Machine-learning estimates, not calculations

With ML-predicted HSE06, we obtain for the C_Mg-C_i complex in periclase (MgO) a binding energy of the neutral pair of 5.2 eV.

With ML-predicted HSE06, we obtain for an extra H atom between lattice sites as a nearest neighbour of one Ta atom in place of a host Ca atom in alpha-CaF2 (remark: shallow levels aren't counted) a depth of the +2/+1 level below the CBM of 3.71 eV.

Calculations on the S interstitial in the +2 charge state in LaAlO3 (rhombohedral) with ML-estimated HSE06 yield a long-range migration barrier of 1.81 eV.

Calculations on migration of interstitial C in Si2N2O (space group Cmc21) (orthorhombic, charge +4) with ML-estimated r2SCAN yield a hopping barrier for long-range diffusion of 1.86 eV.

Calculations on one F atom in an interstitial position and B at a site normally held by C side by side in diamond with surrogate HSE06 yield a binding energy (positive if they attract) (B_C(-1) + F_i(-1) → B_C–F_i(-2)) of -1.4 eV.

With surrogate HSE06, we obtain for one N atom in place of a host Si atom and one Al atom in place of a host Si atom side by side in 4H-SiC (remark: shallow levels aren't counted) a transition level for -1/-2 relative to the VBM of 2.96 eV.

Calculations on a Mn interstitial beside Se substituting for Si in silicon with estimated HSE06 yield a binding energy with the Fermi level at mid-gap of 0.81 eV.

Calculations on Mo at a La site paired with the La vacancy in hexagonal La2O3 with ML-estimated HSE06 (remark: shallow levels aren't counted) yield a +2/0 level relative to the VBM of 1.13 eV.

With ML-predicted HSE06, we obtain for Nb occupying one Ge site paired with the Pd-on-Si substitution at nearest-neighbour distance in zinc-blende SiGe (an ordered alloy) a neutral-state association energy of 1.2 eV.

With surrogate HSE06, we obtain for a N vacancy beside substitutional As on the Al sublattice in wurtzite AlN (space group P63mc) an energy lowering upon pairing, As_Al(+1) + v_N(+1) → As_Al–v_N(+2) of 1.02 eV.

With surrogate HSE06, we obtain for a Co interstitial beside Ti at a Hf site in monoclinic HfO2 (space group P21/c) a reaction energy gain for Ti_Hf(-1) + Co_i(-1) → Ti_Hf–Co_i(-2) of 0.42 eV.

Calculations on the Sr_Zr-Na_i pair in monoclinic ZrO2 (space group P21/c) with ML-predicted HSE06 (remark: shallow levels aren't counted) yield an energy of the +1/-1 transition above the valence band top of 1.16 eV.